Surrogate-model predictions

[surrogate HSE06] monoclinic HfO2, complex of selenium in place of one oxygen atom and interstitial oxygen: energy lowering upon pairing, Se_O(+4) + O_i(+2) → Se_O–O_i(+6) = 1.86 eV
[estimated HSE06] zinc-blende ZnS, substitutional Cu on the Zn sublattice paired with Sr on the Zn site: binding energy (positive if they attract) (Fermi level at the valence band's top) = 0.23 eV
[ML-HSE06] ZrO2, Hf in interstitial configuration [+2], tetragonal: rate-limiting migration barrier = 2.23 eV
[estimated r2SCAN] SiO2 (P3221), mobile interstitial Br in charge state -1, α-quartz: migration barrier = 0.21 eV
[ML-estimated HSE06] diamond-cubic Ge (Fd-3m), 1NN complex of the H_Ge substitutional defect with a single H interstitial: binding energy (positive if they attract) (H_Ge(-3) + H_i(+1) → H_Ge–H_i(-2)) = 1.77 eV
[ML-HSE06] 4H-SiC, Cl_Si-K_i complex (remark: shallow levels aren't counted): ε(+1/0) above the valence band maximum = 1.92 eV
[ML-predicted HSE06] HfSiO4 (I41/amd), B on Si's site next to K on Hf's site (remark: shallow levels aren't counted): transition level above valence band (-1/-2) = 1.64 eV
[ML-r2SCAN] zinc-blende CdTe, Sb in interstitial configuration in the +1 charge state: migration enthalpy = 0.56 eV